Predictions of a model fitted to DFT for real and hypothetical materials (not first-principles results).

ML-r2SCAN+rVV10 with HSE06 band edges run on tetragonal MoSi2(110)/tetragonal MgH2(110) interface, fit 4 (remark: this method failed a lab check) finished: electron injection barrier = 1.51 eV
ML-r2SCAN+rVV10 with HSE06 band edges run on P4/nmm TaMoN(001) on I41/amd TiO2(112) (remark: this method failed a lab check) finished: electron injection barrier = 0.22 eV
ML-r2SCAN+rVV10 with HSE06 band edges run on monoclinic MoO2(10-1)/palmierite-type Ba3P2O8(0001) interface (remark: this method failed a lab check) finished: electron injection barrier = 5.58 eV
ML-r2SCAN+rVV10 with HSE06 band edges run on cubic YPt3(100)/cubic SrO(100) interface (remark: this method failed a lab check) finished: electron injection barrier = 1.87 eV
ML-r2SCAN+rVV10 with HSE06 band edges run on face-centered cubic Al(100)/tetragonal CaMoO4(001) interface (remark: this method failed a lab check) finished: electron injection barrier = 0.33 eV
ML-r2SCAN+rVV10 with HSE06 band edges run on Fm-3m Cu(110) on P31c Ge3N4(10-10) (remark: this method failed a lab check) finished: electron injection barrier = 2.04 eV
ML-r2SCAN+rVV10 with HSE06 band edges run on P63/mmc RhTe(10-10) on I-42d CuInSe2(101) (remark: this method failed a lab check) finished: electron injection barrier = 0.11 eV
ML-r2SCAN+rVV10 with HSE06 band edges run on tetragonal Mn3Ga(112)/TiO2(101) [P4_2/mnm] interface (remark: this method failed a lab check) finished: electron injection barrier = 0.58 eV
ML-r2SCAN+rVV10 with HSE06 band edges run on tetragonal Ta2Ni(101)/rhombohedral SnSb2Te4(0001) interface (remark: this method failed a lab check) finished: electron injection barrier = 0.05 eV
ML-r2SCAN+rVV10 with HSE06 band edges run on cubic LuRh2(100)/corundum-type Mg4Nb2O9(0001) interface (remark: this method failed a lab check) finished: electron injection barrier = 0.71 eV
ML-r2SCAN+rVV10 with HSE06 band edges run on cubic TaN(100)/orthorhombic LaBO3(101) interface (remark: this method failed a lab check) finished: electron injection barrier = 1.79 eV
ML-r2SCAN+rVV10 with HSE06 band edges run on tetragonal Nb3B2(100)/t-HfO2(001) interface (remark: this method failed a lab check) finished: electron injection barrier = 1.71 eV
ML-r2SCAN+rVV10 with HSE06 band edges run on Fm-3m Co2FeAl(110) on Pnma Sn2S3(001) (remark: this method failed a lab check) finished: electron injection barrier = 0.60 eV
ML-r2SCAN+rVV10 with HSE06 band edges run on Fd-3m ZrW2(111) on R-3c LaAlO3(10-14) (remark: this method failed a lab check) finished: electron injection barrier = 1.12 eV
ML-r2SCAN+rVV10 with HSE06 band edges run on I4/mcm Zr2Si(001) on Immm Sr2PdO3(001) (remark: this method failed a lab check) finished: electron injection barrier = 0.43 eV
ML-r2SCAN+rVV10 with HSE06 band edges run on face-centered cubic Au(111)/α-Bi2Ti4O11(201) interface (remark: this method failed a lab check) finished: electron injection barrier = 0.84 eV
ML-r2SCAN+rVV10 with HSE06 band edges run on TiSi2(021) [Cmcm]/trigonal BaSb2O6(10-11) interface (remark: this method failed a lab check) finished: electron injection barrier = 0.48 eV
ML-r2SCAN+rVV10 with HSE06 band edges run on P63/mmc Ta2AlC(0001) on F-43m AlCoBi(110) (remark: this method failed a lab check) finished: electron injection barrier = 0.42 eV
ML-r2SCAN+rVV10 with HSE06 band edges run on P-3m1 ZrTe2(0001) on P-3m1 ZrSe2(0001) (remark: this method failed a lab check) finished: electron injection barrier = 0.28 eV
ML-r2SCAN+rVV10 with HSE06 band edges run on cubic TiC(100)/double perovskite Ca3WO6(010) interface (remark: this method failed a lab check) finished: electron injection barrier = 0.98 eV
ML-r2SCAN+rVV10 with HSE06 band edges run on tetragonal Ta2Si(101)/cubic InAs(110) interface (remark: this method failed a lab check) finished: electron injection barrier = -0.32 eV
ML-r2SCAN+rVV10 with HSE06 band edges run on Cmcm NbB(001) on F-43m CdSe(110) (remark: this method failed a lab check) finished: electron injection barrier = -0.18 eV
ML-r2SCAN+rVV10 with HSE06 band edges run on D8m W5Si3(110)/monoclinic PbTi3O7(001) interface (remark: this method failed a lab check) finished: electron injection barrier = 0.73 eV
ML-r2SCAN+rVV10 with HSE06 band edges run on monoclinic MoTe2(001)/orthorhombic MoO3(100) interface (remark: this method failed a lab check) finished: electron injection barrier = 0.30 eV